Surrogate-model predictions

ML-predicted r2SCAN+rVV10 run on fluorite-type NiSi₂(111)/tetragonal TiAl₃(001) finished: ideal work of separation = 2.97 J/m^2
ML-predicted r2SCAN+rVV10 run on I4/mmm Mn2Au(103) on Pnma Cr3C(011) finished: ideal work of separation = 3.85 J/m^2
ML-predicted r2SCAN+rVV10 run on C49 ZrSi₂(021)/fcc Al(111) finished: ideal work of separation = 2.04 J/m^2
ML-predicted r2SCAN+rVV10 run on hexagonal NiSb(101̄1)/monoclinic Al₂O₃(100) (remark: this method failed a lab check: work of separation) finished: ideal work of separation = 0.84 J/m^2
ML-predicted r2SCAN+rVV10 run on rhombohedral As(0001)/monoclinic ZnV₂O₆(201) (remark: this method failed a lab check: work of separation) finished: ideal work of separation = 0.41 J/m^2
ML-predicted r2SCAN+rVV10 run on D03 LaMg₃(100)/tetragonal TiAlN₂(110) [rock salt (100)] finished: ideal work of separation = 1.02 J/m^2
ML-predicted r2SCAN+rVV10 run on fluorite ThO₂(110)/cubic Ca₃SnO(110) finished: ideal work of separation = 1.47 J/m^2
ML-predicted r2SCAN+rVV10 run on I4/mmm NbPd3(101) on P63/mmc LaSeF(0001) (remark: this method failed a lab check: work of separation) finished: ideal work of separation = 1.23 J/m^2